Cu3Hf electrode on a-ZrO2 | ML-DFT-r2SCAN (remark: a learned potential made the glass) | rigid work of separation: 2.49 J m-2
crystalline Zr3WC4 electrode on a-HfO2, with 7 interfacial O atoms per nm² | ML-DFT-r2SCAN (remark: a learned potential made the glass; this method failed a lab check) | Φm,eff: 3.87 eV
amorphous Ta0.8Ca0.2O2.2 on Si | ML-r2SCAN with hybrid band edges (remark: a learned potential made the glass; this method failed a lab check) | conduction-band offset ΔEc (Ta0.8Ca0.2O2.2 minus Si): 0.82 eV
WSb2O6 [#7], (010) face, from the bulk band edges | ML-DFT-r2SCAN | VBM depth below vacuum: 6.95 eV
Sc2In2Sn [#166] | ML-r2SCAN, quasi-harmonic to first order | r2SCAN-calculated average linear thermal expansivity at T = 300 K: 14.5 ×10⁻⁶ K⁻¹
Rb2PdRh2Se6 [C2/m] | ML-DFT-r2SCAN | effective mass of holes: 1.69 mₑ
Y2CoF8 [#12] | ML-DFT-HSE06 | ε∞: 2.33
P-31m Ta2N(11-2-1) on F-43m BN(110) | ML-r2SCAN+rVV10 with HSE06 band edges (remark: this method failed a lab check) | Schottky barrier height for electrons: 3.20 eV